{"compound": "orthorhombic NiHf8Te6", "space_group": "#59", "method": "ML-DFT-HSE06", "estimated Eg [eV]": 0.0}
{"compound": "rhombohedral RbPbVO4", "space_group": "#146", "method": "ML-DFT-HSE06", "estimated Eg [eV]": 4.6}
{"compound": "orthorhombic RbBrCl3", "space_group": "#38", "method": "ML-DFT-HSE06", "estimated Eg [eV]": 3.0}
{"compound": "monoclinic Al14As8Se3S6", "space_group": "#9", "method": "ML-DFT-HSE06", "estimated Eg [eV]": 2.5}
{"compound": "monoclinic ScO(OH)", "space_group": "#11", "method": "ML-G0W0 with spin-orbit coupling", "estimated Eg [eV]": 7.0}
{"compound": "tetragonal MgGa3GeP5", "space_group": "#122", "method": "ML-DD-RSH-CAM with spin-orbit coupling", "estimated Eg [eV]": 2.2}
{"compound": "monoclinic Ti12V4O23", "space_group": "#5", "method": "ML-DFT-HSE06", "estimated Eg [eV]": 1.3}
{"compound": "trigonal VTeS", "space_group": "#156", "method": "ML-DFT-HSE06", "estimated Eg [eV]": 0.0}